Au2ZrSeS2 (C2/m) was studied in ML-DFT (r2SCAN), where its bulk modulus equals 37.3 GPa.

the junction between CaSnO₃ and CaZr₀.₅Ti₀.₅O₃, coherently strained to (001)-oriented SrHf₀.₂₅Ti₀.₇₅O₃ was studied in an ML model of a dielectric-dependent hybrid + spin-orbit coupling (remark: this method failed a lab check), where its hole barrier from the first layer into the second equals -0.59 eV.

S/In site exchange in In₃GaS₆ (I4₁/amd) (charge: 0) was studied in ML-r²SCAN+rVV10, where its energy to exchange two nearby atoms equals 3.48 eV.

Within ML-hybrid DFT (HSE06), the (010) surface of MgTa2O6 (Pnma) (from the bulk band edges) is found to have an ionization potential of 8.12 eV.

Within ML-DFT (r2SCAN), RhSn on β-Ga2O3(100) is found to have an interface energy of 1.43 J/m².

Within ML-DFT (r2SCAN), a neutral Au vacancy in Au₂AgGe (P4/mmm) (under gold-rich conditions) is found to have a formation energy of 0.23 eV.

Within ML-RPBE, a (010)-oriented Ge₅TeS₄ surface (P2₁/c) is found to have an adsorption energy of CO by RPBE of -0.04 eV.

Within ML-r²SCAN+rVV10, AgMg (110)/ZrSiO₄ (100) (remark: this method failed a lab check) is found to have a work of separation of 0.98 J/m².